Machine-learning estimates, not calculations

Within surrogate HSE06, O at a S site paired with interstitial C in bulk 2H-MoS2 is found to have a binding energy evaluated at mid-gap of 0.86 eV. Within ML-HSE06, the Zn vacancy paired with an extra, interstitial F atom in wurtzite ZnO [P63mc] is found to have a stabilization energy of the pair in v_Zn(-1) + F_i(-1) → v_Zn–F_i(-2) of 0.73 eV.